{"formula": "Rb2AgAs6Ru9Au2", "sg": "P3m1", "xc": "ML-r2SCAN meta-GGA", "phonon-limited resistivity at 300 K [μΩ cm]": 36.0}
{"formula": "triclinic C4H9N9O5 (001) surface", "sg": "P-1", "xc": "ML-r2SCAN meta-GGA", "ionization energy [eV]": 6.46}
{"formula": "Co2MnSi (110)/Cu2ZnSiTe4 (103) interface", "xc": "ML-r²SCAN+rVV10 with HSE06 band edges", "remark": "this method failed a lab check", "electron barrier [eV]": 0.58}
{"formula": "SiTeO5", "sg": "P21", "xc": "ML-optB86b-vdW", "predicted band gap [eV]": 2.08}